Estimated by a model fitted to DFT

| Crystal | Space group | Case | Theory | Remark | Result |
|---|---|---|---|---|---|
| 2H-AlN | - | pair made of Ga replacing Al and C replacing Al | ML-estimated HSE06 | - | binding energy (positive if they attract) (between neutral defects) 0.14 eV |
| beta-Ga2O3 | C2/m | pair made of Si replacing Ga and Nb replacing Ga | ML-estimated HSE06 | - | binding energy (positive if they attract) (Fermi level at mid-gap) -0.5 eV |
| zinc-blende Si0.5Ge0.5 | F-43m | pair made of Be replacing Ge and As replacing Si, ordered alloy structure | estimated HSE06 | - | binding energy (positive if they attract) (Fermi level at the conduction band's bottom) 0.96 eV |
| monoclinic HfO2 | - | pair made of Li replacing Hf and C replacing O | ML-HSE06 | shallow levels aren't counted | transition level above valence band (-2/-3) 4.16 eV |
| orthorhombic F3Y | Pnma | Cr interstitial migration, q = +2 | ML-predicted r2SCAN | - | migration barrier 1.55 eV |
| tetragonal O2Zr | P4_2/nmc | O-vacancy-assisted migration of O-site S, q = +2 | ML-predicted HSE06 | - | migration barrier 1.55 eV |
| wurtzite OZn | - | pair made of N replacing O and Al replacing Zn | ML-estimated HSE06 | - | binding energy (positive if they attract) (Fermi level at the valence band's top) -1.44 eV |
| ordered zinc-blende In0.5Ga0.5As | P-4m2 | Co interstitial migration, q = 0 | surrogate HSE06 | - | migration barrier 0.31 eV |
| bromellite (BeO) | - | pair made of Te replacing O and As replacing Be | ML-HSE06 | - | binding energy (positive if they attract) (As_Be(+3) + Te_O(0) → As_Be–Te_O(+3)) 1.28 eV |
| 4H-CSi | - | pair made of Ni at an interstitial site and Cd replacing Si | estimated HSE06 | shallow levels aren't counted | transition level above valence band (+1/0) 0.24 eV |
| low quartz (O2Si) | - | pair made of Li at an interstitial site and Cd replacing Si | ML-estimated HSE06 | - | binding energy (positive if they attract) (Cd_Si(-1) + Li_i(+1) → Cd_Si–Li_i(0)) 1.69 eV |
| c-In2O3 | - | pair made of Ni at an interstitial site and Mo replacing In | ML-predicted HSE06 | - | binding energy (positive if they attract) (Mo_In(+1) + Ni_i(+1) → Mo_In–Ni_i(+2)) -0.01 eV |
| cubic AsGa | - | pair made of Na at an interstitial site and a Ga-site vacancy | estimated HSE06 | - | binding energy (positive if they attract) (v_Ga(-3) + Na_i(+1) → v_Ga–Na_i(-2)) 1.54 eV |
| cubic O3Y2 | Ia-3 | pair made of an O interstitial and K replacing Y | surrogate HSE06 | shallow levels aren't counted | transition level above valence band (+1/0) 0.7 eV |
| InGaZnO4 (indium gallium zinc oxide) | P2/m | pair made of a Ga antisite on the Zn site and Fe replacing In, ordered alloy structure | ML-predicted HSE06 | - | binding energy (positive if they attract) (Fe_In(-1) + Ga_Zn(+1) → Fe_In–Ga_Zn(0)) 0.42 eV |
| cubic AsB | F-43m | pair made of Mn at an interstitial site and F replacing As | ML-HSE06 | - | binding energy (positive if they attract) (F_As(0) + Mn_i(+1) → F_As–Mn_i(+1)) 1.28 eV |
| beta-Si3N4 | P63/m | Al on Si's site next to Mn on Si's site | estimated HSE06 | - | binding energy (positive if they attract) (Al_Si(-1) + Mn_Si(-1) → Al_Si–Mn_Si(-2)) -0.52 eV |
| rock-salt MgO | - | pair made of N at an interstitial site and Zn replacing Mg | ML-HSE06 | - | binding energy (positive if they attract) (Zn_Mg(0) + N_i(-1) → Zn_Mg–N_i(-1)) 0.35 eV |
| α-quartz GeO2 | P3_121 | C interstitial migration, q = +2 | surrogate r2SCAN | - | migration barrier 1.23 eV |
| zinc-blende AlAs | - | pair made of Mo replacing Al and Mg replacing Al | ML-estimated HSE06 | - | binding energy (positive if they attract) (Fermi level at the valence band's top) 0.67 eV |
| CaF2 (calcium fluoride) | Fm-3m | pair made of N at an interstitial site and Zr replacing Ca | ML-predicted HSE06 | - | binding energy (positive if they attract) (Zr_Ca(+2) + N_i(0) → Zr_Ca–N_i(+2)) 0.38 eV |
| ZnSe | F-43m | Mn migration by the interstitial mechanism, zinc-blende, charge +2 | ML-r2SCAN | - | migration barrier 0.54 eV |
| cuprite Cu2O | - | pair made of Zn replacing Cu and B replacing Cu | surrogate HSE06 | - | binding energy (positive if they attract) (B_Cu(+1) + Zn_Cu(+1) → B_Cu–Zn_Cu(+2)) -0.23 eV |
| zinc-blende InP | F-43m | pair made of Li replacing In and Ca replacing In | ML-estimated HSE06 | - | binding energy (positive if they attract) (Fermi level at the valence band's top) 0.52 eV |
| ordered Hf0.5Zr0.5O2 | Pc | pair made of Si replacing Hf and Na replacing Hf, ordered alloy structure | ML-estimated HSE06 | - | binding energy (positive if they attract) (between neutral defects) 1.41 eV |
| rhombohedral AlLaO3 | R-3c | pair made of Na at an interstitial site and Re replacing La | surrogate HSE06 | shallow levels aren't counted | transition level below conduction band (+5/+4) 4.13 eV |
| diamond cubic Si | Fd-3m | pair made of Cl at an interstitial site and substitutional Pt | surrogate HSE06 | - | binding energy (positive if they attract) (Fermi level at the conduction band's bottom) 1.37 eV |
| zircon (O4SiZr) | - | pair made of Nb replacing Si and As replacing O | ML-HSE06 | shallow levels aren't counted | transition level above valence band (+2/+1) 2.36 eV |
| 2H-WS2 | P63/mmc | Li on W's site next to a vacancy of W | ML-predicted HSE06 | shallow levels aren't counted | transition level above valence band (-2/-3) 1.25 eV |
| sapphire (Al2O3) | - | pair made of Na at an interstitial site and Ge replacing Al | ML-estimated HSE06 | shallow levels aren't counted | transition level below conduction band (+2/0) 3.11 eV |
| zinc-blende GaSb | F-43m | In on Ga's site next to interstitial Mn | ML-HSE06 | - | binding energy (positive if they attract) (In_Ga(0) + Mn_i(0) → In_Ga–Mn_i(0)) 0.1 eV |
| rhombohedral LiO3Ta | R3c | O-vacancy-assisted migration of O-site S, q = 0 | ML-estimated HSE06 | - | migration barrier 3.58 eV |